Machine-learning estimates, not calculations

- rutile GeO2, mobile interstitial La with charge +3: ML-predicted HSE06 migration barrier 1.51 eV
- β-Si3N4 in P63/m, Zr_Si-H_i complex: ML-predicted HSE06 (remark: shallow levels aren't counted) charge transition level (+1/-1) below the conduction band minimum 2.77 eV
- B1 MgO, missing Mg atom beside Re at a Mg site: ML-HSE06 neutral binding energy 8.46 eV
- monoclinic gallium sesquioxide, interstitial vanadium atom complexed with K substituting for Ga: ML-predicted HSE06 (remark: shallow levels aren't counted) (+1/0) donor level above the valence band 2.82 eV
- zinc-blende BAs, 1NN complex of one H atom in an interstitial position with the Cr_i defect: estimated HSE06 binding energy (positive if they attract) (Cr_i(+1) + H_i(0) → Cr_i–H_i(+1)) 0.98 eV
- diamond cubic Si, complex of Sn on the Si site and interstitial Mn: ML-predicted HSE06 binding energy associated with Sn_Si(0) + Mn_i(+1) → Sn_Si–Mn_i(+1) 0.17 eV
- GaAs, Ta on the Ga site paired with a Ga vacancy with charge -1, zinc-blende: ML-predicted r2SCAN migration barrier 2.11 eV
- wurtzite GaN, Re on Ga's site next to interstitial Ga: ML-predicted HSE06 (remark: shallow levels aren't counted) +5/+4 charge-state transition energy above the VBM 0.18 eV
- C in Fd-3m, Be on C's site next to interstitial F: ML-predicted HSE06 reaction energy gain for Be_C(0) + F_i(-1) → Be_C–F_i(-1) 2.65 eV
- theta-Al2O3 in C2/m, nearest-neighbour configuration of substitutional Se on the O site and F substituting for O: ML-HSE06 fixed-charge binding energy for F_O(+1) + Se_O(+1) → F_O–Se_O(+2) -0.24 eV
- 3C-SiC, F on C moving with a neighbouring V_C with charge 0: ML-estimated r2SCAN rate-limiting migration barrier 3.94 eV
- InGaZnO4 in P2/m, nearest-neighbour configuration of the Sn_Zn substitutional defect and substitutional Zr on the Zn site, an ordered alloy: ML-predicted HSE06 reaction energy gain for Sn_Zn(+1) + Zr_Zn(+2) → Sn_Zn–Zr_Zn(+3) -0.64 eV
- wurtzite ZnO, Ga on O's site next to interstitial H: ML-HSE06 binding energy of the pair in charge state +2 -0.07 eV
- bulk 2H-WSe2, Ba substituting for W with Ge occupying one W site as its nearest neighbour: surrogate HSE06 (remark: shallow levels aren't counted) -1/-2 level relative to the VBM 0.91 eV
- ZrSiO4 in I41/amd, Ti on Si's site next to a vacancy of O: surrogate HSE06 energy lowering upon pairing, Ti_Si(0) + v_O(+2) → Ti_Si–v_O(+2) 0.59 eV
- Hf0.5Zr0.5O2 in hafnia's polar orthorhombic form, with Hf and Zr in alternate (001) planes, Ca on Zr's site next to Fe on Zr's site: ML-estimated HSE06 reaction energy gain for Ca_Zr(0) + Fe_Zr(+1) → Ca_Zr–Fe_Zr(+1) 0.48 eV
- monoclinic HfO2, Te_O-Co_i complex: ML-estimated HSE06 binding energy (positive if they attract) (between neutral defects) 0.57 eV
- monoclinic ZrO2, Nb on Zr's site next to interstitial Ni: estimated HSE06 (remark: shallow levels aren't counted) distance of the +4/+3 level below the conduction band 4.59 eV
- wurtzite BeO in P63mc, In substituting for Be and Nb at a site normally held by Be side by side: estimated HSE06 (remark: shallow levels aren't counted) CBM-referenced depth of ε(+4/+3) 7.84 eV
- alpha-quartz SiO2, As_Si substitution paired with copper substituting for silicon: estimated HSE06 (remark: shallow levels aren't counted) E_C − ε(-1/-2) 3.39 eV
- wurtzite AlN, Mo on Al's site next to O on N's site: ML-predicted HSE06 binding energy associated with Mo_Al(0) + O_N(+1) → Mo_Al–O_N(+1) 0.42 eV
- diamond-cubic Ge in Fd-3m, nearest-neighbour configuration of substitutional Bi on the Ge site and one Fe atom in an interstitial position: estimated HSE06 binding energy (positive if they attract) (Bi_Ge(+1) + Fe_i(0) → Bi_Ge–Fe_i(+1)) 0.05 eV
- zinc-blende CdTe in F-43m, Na on Cd's site next to interstitial vanadium (V, which isn't a vacancy): estimated HSE binding energy Eb ((Na_Cd-vanadium_i)^{1+} from Na_Cd^{1-} + vanadium_i^{2+}, positive if bound) 0.81 eV